Surrogate-model predictions for materials that may not exist.

crystal, space group, theory, energy offset ΔE to the next same-spin valence band [eV]
monoclinic Rb4OsO4, "C2/m, no. 12", ML-r2SCAN, 0.095